Estimates for ideal, clean interfaces

At the estimated r²SCAN+rVV10 level, Pd(001) on a LiGaO2(100) substrate (remark: this method failed a lab check: a work of adhesion's change between two substrates) shows a work of separation of 1.8 J/m2.

At the estimated r²SCAN+rVV10 level, an orthorhombic CrB(010)/orthorhombic OsP2(010) junction (remark: this method failed a lab check: work of separation) shows a work of separation of 3.8 J/m2.

At the estimated r²SCAN+rVV10 level, a bcc Na(100)/TaN(10-11) (P-6m2) junction shows a work of separation of 1.2 J/m2.

According to estimated r²SCAN+rVV10, Mg(0001) on a Nb2C(01−11) substrate (remark: this method has passed no lab check, and failed one on pairs that react) has a work of separation of 2.5 J/m2.

At the estimated r²SCAN+rVV10 level, Fm-3m Mg2Sn(111) on P63/mmc Al5C3N(0001) shows a work of separation of 0.6 J/m2.

At the estimated r²SCAN+rVV10 level, Pmmn Ag3Sn(001) on P63/mmc Co(10-10) shows a work of separation of 2.6 J/m2.

At the estimated r²SCAN+rVV10 level, Fm-3m K2PtCl6(110) on R-3m MgAl2Se4(0001) shows a work of separation of 0.2 J/m2.

According to estimated r²SCAN+rVV10, a cubic GaP(111)A/trigonal MgBr2(0001) junction has a work of separation of 0.3 J/m2.